These calculated values have been blurred a little, so none is exact

| Crystal | Space group | Case | Functional | Remark | Result |
|---|---|---|---|---|---|
| GaAs | - | (C_As + Te_As) complex | approximate HSE06 hybrid DFT | - | association energy (p-type limit, E_F = E_v, isolated defects minus complex) 0.44 eV |
| monoclinic Ga2O3 | - | (Be_Ga + S_O) complex | approximate HSE06 hybrid DFT | S_O(+4) may not be converged; the host may rearrange around S_O(+4) | association energy (Be_Ga^1- + S_O^4+ ⇌ (Be_Ga–S_O)^3+, isolated defects minus complex) 2.81 eV |
| theta-Al2O3 | C2/m | F on O's site next to Hf on Al's site | approximate HSE06 hybrid DFT | - | association energy (F_O^1- + Hf_Al^1- ⇌ (F_O–Hf_Al)^2-, isolated defects minus complex) 1.54 eV |
| 4H-SiC | P6_3mc, #186 | complex of a substitutional vanadium impurity at the Si site and a Si monovacancy | approximate HSE06 hybrid DFT | vanadium_Si–v_Si can rearrange into a lower defect; v_Si can rearrange into a lower defect | association energy (vanadium_Si^0 + V_Si^1- ⇌ (vanadium_Si–V_Si)^1-, isolated defects minus complex) 0.86 eV |
| monoclinic HfZrO4 | Pc, #7 | (W_Hf + Y_Zr) complex, alloy with ordered site occupancy | approximate HSE06 hybrid DFT | - | association energy (W_Hf^2- + Y_Zr^1- ⇌ (W_Hf–Y_Zr)^3-, isolated defects minus complex) -0.14 eV |
| zircon-type ZrSiO4 | - | (La_Zr + P_Si) complex | approximate HSE06 hybrid DFT | some electrons of P_Si(-3) may be the host's own | association energy (Fermi level at the host's own trapped electron's level, isolated defects minus complex) 0.1 eV |
| 2H-WS2 | P6_3/mmc, #194 | (O_S + Re_W) complex | approximate HSE06 hybrid DFT | the donor level of Re_W is probably too deep | association energy (neutral pair from neutral constituents, isolated defects minus complex) -0.54 eV |
| cubic BN | F-43m, #216 | (Be_B + V_N) complex | approximate HSE06 hybrid DFT | v_N can rearrange into a lower defect | association energy (Be_B^1- + V_N^3+ ⇌ (Be_B–V_N)^2+, isolated defects minus complex) 2.18 eV |
| monoclinic ZrO2 | P21/c | Cl on O's site next to Si on Zr's site | approximate HSE06 hybrid DFT | Cl_O–Si_Zr(+5) can rearrange into a lower defect; Cl_O–Si_Zr(+5) may not be converged; the host may rearrange around Cl_O–Si_Zr(+5); the host may rearrange around Cl_O(+3) | association energy (Fermi level at the host's own trapped hole's level, isolated defects minus complex) 1.17 eV |
| wurtzite AlN | P63mc | B on Al's site next to Y on Al's site | approximate HSE06 hybrid DFT | - | association energy (neutral pair from neutral constituents, isolated defects minus complex) 0.05 eV |
| rutile GeO2 | P42/mnm | Sb on Ge's site next to a vacancy of Ge | approximate HSE06 hybrid DFT | the host may rearrange around Sb_Ge–v_Ge(+3); a lower state of Sb_Ge–v_Ge(+3) may be missing; v_Ge(0) can rearrange into a lower defect; the host may rearrange around v_Ge(0); v_Ge can rearrange into a lower defect | association energy (p-type limit, E_F = E_v, isolated defects minus complex) 1.67 eV |
| zinc-blende InP | F-43m | Se on P's site next to Sn on In's site | approximate HSE06 hybrid DFT | - | association energy (Se_P^1+ + Sn_In^1+ + e⁻ ⇌ (Se_P–Sn_In)^1+, isolated defects minus complex) -0.42 eV |
| orthorhombic HfO2 | Pca2_1, #29 | (F_O + Sc_Hf) complex | approximate HSE06 hybrid DFT | - | association energy (F_O^1- + Sc_Hf^1- ⇌ (F_O–Sc_Hf)^2-, isolated defects minus complex) 0.4 eV |
| C | Fd-3m | B on C's site next to Be on C's site | approximate HSE06 hybrid DFT | - | association energy (neutral pair from neutral constituents, isolated defects minus complex) 1.87 eV |
| zircon-type HfSiO4 | - | (Y_Hf + V_O) complex | approximate HSE06 hybrid DFT | - | association energy (Y_Hf^1- + V_O^2- ⇌ (Y_Hf–V_O)^3-, isolated defects minus complex) -0.46 eV |
| Si | - | (As_Si + In_Si) complex | approximate HSE06 hybrid DFT | - | association energy (As_Si^1+ + In_Si^1- ⇌ (As_Si–In_Si)^0, isolated defects minus complex) 0.79 eV |
| beta-Si3N4 | - | (O_N + Si_N) complex | approximate HSE06 hybrid DFT | some electrons of O_N–Si_N(-4) may be the host's own; O_N–Si_N(-4) may not be converged; the host may rearrange around O_N(-3); some electrons of O_N(-3) may be the host's own | association energy (n-type limit, E_F = E_c, isolated defects minus complex) 0.07 eV |
| Ge | - | (B_Ge + N_Ge) complex | approximate HSE06 hybrid DFT | - | association energy (p-type limit, E_F = E_v, isolated defects minus complex) -0.34 eV |
| cuprite (Cu2O) | - | (V_O + H_i) complex | approximate HSE06 hybrid DFT | the atom fills the vacancy | association energy (V_O^0 + H_i^1+ ⇌ (V_O–H_i)^1+, isolated defects minus complex) 0.82 eV |
| monoclinic InGaZnO4 | P2/m, #10 | (Li_Zn + Si_Ga) complex, alloy with ordered site occupancy | approximate HSE06 hybrid DFT | - | association energy (Li_Zn^1- + Si_Ga^1+ ⇌ (Li_Zn–Si_Ga)^0, isolated defects minus complex) 0.7 eV |
| hexagonal La2O3 | - | (Zr_La + H_i) complex | approximate HSE06 hybrid DFT | - | association energy (Zr_La^1+ + H_i^1+ ⇌ (Zr_La–H_i)^2+, isolated defects minus complex) 0.53 eV |
| GaN | - | (As_N + Ca_Ga) complex | approximate HSE06 hybrid DFT | As_N–Ca_Ga can rearrange into a lower defect | association energy (neutral pair from neutral constituents, isolated defects minus complex) 0.59 eV |
| alpha-SnO | - | (N_O + V_O) complex | approximate HSE06 hybrid DFT | - | association energy (N_O^1- + V_O^2+ ⇌ (N_O–V_O)^1+, isolated defects minus complex) 0.97 eV |
| ZnO | - | (Ga_Zn + Sn_Zn) complex | approximate HSE06 hybrid DFT | - | association energy (p-type limit, E_F = E_v, isolated defects minus complex) -0.61 eV |